Provenance: each value below was estimated by a machine-learned model emulating the named method, and none was calculated or measured. Some random noise has been added.

Property: best-site segregation energy (interface minus semiconductor interior); system: niobium at an interstitial site at the interface of Si(110) with an overlayer of Ta3Au (remark: an idealized interface); ML-DFT-r2SCAN value: about -2.8 eV.
The value we adopt for the ML-DFT-r2SCAN segregation energy per atom (most stable interface position minus a position inside the semiconductor) of sulfur at an interstitial site located at the SiGe(001)/VPd3 boundary (remark: an idealized interface) is -2.36 eV.
The predicted segregation energy (best interface site versus semiconductor bulk, negative values favour pile-up) for substitutional selenium on the Si site at the buried interface of Y-covered Si(110) (remark: an idealized interface), using ML-DFT-r2SCAN, is -3.1 eV.
For the CrGe/Si(111) interface with copper at an interstitial site (remark: an idealized interface), the ML-DFT-r2SCAN segregation energy per dopant atom is about -1.0 eV.
Property: interfacial segregation energy; system: magnesium at a site normally held by Si at the interface that Si(001) forms with NbRh3 (remark: an idealized interface); ML-DFT-r2SCAN value: -3.2 eV.
When an interstitial gold atom where SiO2 meets Ge(001) (remark: an idealized interface; a learned potential made the glass) is treated with ML-DFT-r2SCAN, the dopant segregation energy (positive if the dopant prefers the semiconductor interior to every interface site) is about -2.0 eV.
Entry for the Sb_Si substitutional defect at the junction of Ta0.9Nb0.1O2.5 and Si(001) (remark: an idealized interface; a learned potential made the glass): ML-DFT-r2SCAN segregation energy (negative when the best interface site is more stable than a site inside the semiconductor) = -0.2 eV.
ML-DFT-r2SCAN segregation energy (minimum dopant energy over interface sites minus its energy within the semiconductor) for substitutional boron on the Si site sitting between the ScIr (relaxed from COD 1537629) film and the SiGe(110) surface (remark: an idealized interface): -0.08 eV.
The short answer is that the ML-DFT-r2SCAN interface segregation energy (referenced to the dopant inside the semiconductor, negative if the best interface site attracts it) for boron at an interstitial site at the interface of Si(001) with an overlayer of Cu (remark: an idealized interface) is about -2.77 eV.
ML-DFT-r2SCAN puts the dopant segregation energy (positive if the dopant prefers the semiconductor interior to every interface site) for a single selenium atom replacing Si at the interface between Ta2Co and Si(111) (remark: an idealized interface) at -2.0 eV.
ML-DFT-r2SCAN bulk-to-interface segregation energy for the C_i defect at the boundary between Si(110) and a film of TaGe2 (remark: an idealized interface): -2.7 eV.
The ML-DFT-r2SCAN data give the interfacial dopant segregation energy for a single carbon atom replacing Si at the interface between Pd and Si(111) (remark: an idealized interface) as -1.1 eV.
System: the BaGe6/Si(001) interface with arsenic substituting for Si (remark: an idealized interface); functional: ML-DFT-r2SCAN; bulk-to-interface transfer energy (dopant energy at the best interface site minus that in the semiconductor): -1.20 eV.
What does ML-DFT-r2SCAN give for the segregation energy (dopant energy at the best interface site minus that inside the semiconductor) of the chromium interstitial at the boundary between SiGe(110) and a film of Fe3Si (D03) (remark: an idealized interface)? about -3.20 eV.
Q: What is the ML-DFT-r2SCAN interface segregation energy (referenced to the dopant inside the semiconductor, negative if the best interface site attracts it) for scandium at an interstitial site sitting between the Nb3Ge film and the Si(001) surface (remark: an idealized interface)? A: -3.03 eV.
